A fitted model's guesses for real and hypothetical materials.

ML-r2SCAN with HSE06 band edges gives a $\mathrm{N_{O}}$ center in MgAg$_{2}$GeO$_{4}$ in I$\bar{4}$, No. 82 (remark: further charges may be stable) a transition level above valence band (+1/0) of 0.40 eV.

ML-r2SCAN+rVV10 with HSE06 band edges predicts that a $\mathrm{Pr_{Cd}}$ center in In$_{2}$CdGeAs$_{4}$ in I$\bar{4}$2m, No. 121 (remark: further charges may be stable; 4f levels left out) has a transition level above valence band (+1/0) of 0.46 eV.

ML-r2SCAN with HSE06 band edges predicts that a $\mathrm{Nb_{i}}$ center in NbTaLuYO$_{8}$ in P2$_{1}$, No. 4 (remark: further charges may be stable) has a transition level above valence band (+1/0) of 3.97 eV.

ML-r2SCAN with HSE06 band edges gives Zr vacancy in MnZrO3 in R-3c (remark: further charges may be stable) a transition level above valence band (+1/0) of 0.83 eV.

ML-r2SCAN+rVV10 with HSE06 band edges gives a $\mathrm{Sn_{As}}$ center in ordered Al$_{0.625}$In$_{0.375}$As$_{0.75}$P$_{0.25}$ in C2, No. 5 (remark: further charges may be stable) a transition level above valence band (+1/0) of 0.23 eV.

ML-hybrid DFT (HSE06) predicts that O vacancy in HfSiO4 in I41/a (remark: further charges may be stable) has a transition level above valence band (+1/0) of 3.65 eV.

ML-r2SCAN with HSE06 band edges gives a $\mathrm{V_{Os}}$ center in Nb$_{7}$Sn$_{8}$HgSb$_{7}$Os$_{7}$ in P1, No. 1 (remark: further charges may be stable) a transition level above valence band (+1/0) of 0.53 eV.

ML-r2SCAN with HSE06 band edges gives a vanadium-on-bismuth antisite in bismuth vanadate in C2/c, No. 15 (remark: further charges may be stable) a transition level above valence band (+1/0) of 1.86 eV.

ML-r2SCAN with HSE06 band edges gives a $\mathrm{O_{F}}$ center in MoErO$_{4}$F in C2/m, No. 12 (remark: further charges may be stable; 4f levels left out) a transition level above valence band (+1/0) of 1.34 eV.

ML-r2SCAN with HSE06 band edges gives a $\mathrm{Cl_{O}}$ center in magnesium orthotitanate in P4$_{1}$22, No. 91 (remark: further charges may be stable) a transition level above valence band (+1/0) of 4.11 eV.

ML-hybrid DFT (HSE06) predicts that a $\mathrm{Cl_{O}}$ center in β-tellurium trioxide (remark: further charges may be stable) has a transition level above valence band (+1/0) of 2.95 eV.

ML-DD-RSH-CAM predicts that a $\mathrm{Cu_{Ga}}$ center in Ga$_{3}$ZnON$_{3}$ in P1, No. 1 (remark: further charges may be stable) has a transition level above valence band (+1/0) of 0.35 eV.